Estimated by a model fitted to DFT

| Compound | Case | Functional | Remark | Result |
|---|---|---|---|---|
| m-HfO2 | Zr atom occupying a Hf site beside an Ag_Hf substitution | ML-HSE06 | shallow levels aren't counted | transition level above valence band (+1/0) 0.46 eV |
| monoclinic ZrO2 | Mo on Zr's site next to interstitial Mn | surrogate HSE06 | shallow levels aren't counted | +1/0 level, VBM-referenced 3.61 eV |